# A fitted model's guesses for real and hypothetical materials

crystal, symmetry, case, theory, remark, result
TlVO₃, Pc, -, ML-r2SCAN, without LO-TO splitting, highest phonon wavenumber at q = 0 (without LO–TO splitting) 949 cm-1
La2PdGe2, Pbcm, -, ML-r2SCAN, -, shear modulus μ 34.7 GPa
NiGa₂, Cmcm, -, ML-r2SCAN, -, estimated bandgap energy 0.00 eV
Mg₂CdAs₂, P3m1, -, ML-r2SCAN, -, static k value 26.3
two-layer ZnIn₂Te₄ (bulk space group 186), -, -, ML-r2SCAN+rVV10, this method failed a lab check, reversible work of separation per unit interface area 0.282 J m⁻²
interface of Al₀.₆₈₇₅In₀.₃₁₂₅P with GaP₀.₁₂₅As₀.₈₇₅ grown on Al₀.₅Ga₀.₅P(001), -, -, ML-HSE06 + spin-orbit coupling, this method failed a lab check, valence band lineup (In₀.₃₁₂₅Al₀.₆₈₇₅P measured from GaAs₀.₈₇₅P₀.₁₂₅) -0.87 eV
"amorphous Si₅₄B₈N₁₂H₂₆ (at.%, density 2.081 g/cm³)", -, -, ML-r2SCAN, a learned potential made the glass, static relative permittivity 12.0
Al, Fm-3m, dilute Te dopant, ML-r2SCAN, -, solution energy referenced to the solute's elemental chemical potential 1.79 eV